Learned estimates of DFT results for real and hypothetical materials

holmium on gallium arsenide (001) by ML-r²SCAN -> interface energy -3.7 J/m2
platinum silicide on 4H-SiC(0001) by ML-r²SCAN -> interface energy 1.3 J/m2
Fe on BeTe(110) by ML-r²SCAN -> interface energy 3.6 J/m2
CoSi2 on N-terminated diamond(001) by ML-r²SCAN -> interface energy 3.2 J/m2
tantalum carbide on α-Ga₂O₃(0001) by ML-r²SCAN -> interface energy -0.5 J/m2
Ti₃Ir on germanium(111) by ML-r²SCAN -> interface energy 0.1 J/m2
Ga on 3C-SiC(110) by ML-r²SCAN -> interface energy 1.9 J/m2
ZrNi on silicon(111), with segregated B by ML-r²SCAN -> interface energy -0.3 J/m2